Formula  Case  Functional  Surface formation energy [J/m²]
double perovskite La2LiNbO6  (101)-oriented surface  ML-r2SCAN  0.94